# Properties predicted by machine learning for materials that may not exist (not simulated directly)

tetragonal NH4In4IBr4 (P-4, no. 81) by ML-r²SCAN+rVV10 shifted to the HSE06 gap => optical absorption edge at 1 μm⁻¹ (direct transitions only) 2.46 eV
orthorhombic ordered LaSI0.5Cl0.5 (Pmm2, no. 25) by ML-r²SCAN+rVV10 shifted to the HSE06 gap => optical absorption edge at 1 μm⁻¹ (direct transitions only) 3.91 eV
tetragonal K2Pa2O5Cl2 (I4/mmm, no. 139) by ML-r²SCAN shifted to the HSE06 gap + SOC => optical absorption edge at 1 μm⁻¹ (direct transitions only) 4.81 eV
Pb2F3Cl (C2/m) by ML-r²SCAN+rVV10 shifted to the HSE06 gap => optical absorption edge at 1 μm⁻¹ (direct transitions only) 5.27 eV